Estimates only: a machine-learned model predicted what each named method would give, and no value below is a calculation or measurement. Some random noise has been added.

The value we adopt for the ML-HSE06 binding energy of the Ni_Si substitutional defect paired with interstitial Au at nearest-neighbour distance in SiC (P63mc) (remark: all defects neutral) is about 3.6 eV.
The work of adhesion (energy per area to part the interface into relaxed surfaces, leaving the impurity where the energy is lower) obtained with ML-r2SCAN for Al(111) in contact with MgB-ended MgB2(10-14) (aluminium diboride structure) across an interface containing 6.8e14 atoms/cm² of N (remark: not checked against measurements) is 2.26 J/m².
For the neutral-interstitial binding energy of interstitial Na attached to the vacancy-centred Zn4V cluster in germanium, ML-HSE06 yields 1.6 eV.
The interfacial work of separation for an interface holding 3.0 atoms of F per square nanometre between Ta(110) and GaN(10-10) (wurtzite structure) (remark: this method failed its lab check), according to ML-r2SCAN+rVV10, is 2.3 J/m2.
System: Se substituting for Te next to one Na atom in an interstitial position in ZnTe (F-43m); functional: ML-HSE06; complex binding energy (sum of the two neutral formation energies minus that of the neutral pair): 0.3 eV.
The value we adopt for the ML-r2SCAN+rVV10 impurity-modified work of separation of the Li(110)/TaN-ended ε-Fe2N-type Ta2N(-12-11) junction incorporating Si at 9.8 atoms per nm² (remark: this method has passed no lab check, and failed one on pairs that react) is 2.24 J/m².
For the Bi(0001)/NiSi(011) (MnP structure) junction incorporating Al at an areal density of 6.8 nm^-2 (remark: not checked against measurements), the work of separation (relaxed, with the impurity staying on whichever surface gives the lower energy) at the ML-r2SCAN level of theory is 1.0 J/m².
